- hexagonal La5Sc4GeB14 [P6/mmm]: ML-r²SCAN formation energy -0.62 eV/atom